Estimates, from a fitted model

# ML-estimated heat of formation [eV/atom]
InH2 (Fm-3m): 0.23
Mn₂CeBr₇: -1.58
Ni3O2: -0.86
NiWS4: -0.56
tetragonal beryllium selenate (I-4, tetragonal): -1.55
GdCo2Si: -0.59
Cu2BAl: -0.10
CoK₂Br₄: -1.48
Sr2AsO5: -2.66
MnGa₂Mg: -0.20
Ni2Au: 0.02
LaBSe₃: -1.28
Ag₃YbC₃N₄: -0.03
RhNdBa₃O₆: -2.75
I₂O₇: -0.14
scandium bromide: -1.99
cubic SnNa₃Se₂ (I4₁32, cubic): -0.91
ordered Ge₀.₅Si₀.₅O₂: -2.56
BrO₂: 0.04
Hg3P2: 0.01
HoPSeO₇: -2.31
cubic InCo₂V (Fm-3m, cubic): -0.08
P6Ir: -0.50
sodium hexabromoplatinate(IV): -1.02
europium oxyfluoride: -3.81
Br2O5: 0.03
cubic Mn₂₃Ge₆ (Fm-3m, cubic): -0.14
Zr₃Ba₅F₂₂: -4.15
CaH₈SO₈: -1.49
KTlS₂: -0.77
Eu2V2O7: -3.05
IrBa₂Zn₂O₆: -2.06